# Properties predicted by machine learning for materials that may not exist (not simulated directly)

ML-r2SCAN+U run on barium copper platinum oxide Ba2Cu2PtO6 (No. 7) finished: mean electron mass = 5.7 m_e
ML-r2SCAN+rVV10 run on AgC4N3 (No. 46) finished: mean electron mass = 4.2 m_e
ML-r²SCAN run on InAlP2O8 (C2/m) finished: mean electron mass = 0.53 m_e
ML-r²SCAN run on cesium magnesium silver fluoride CsMg7Ag3F18 (No. 221) finished: mean electron mass = 0.58 m_e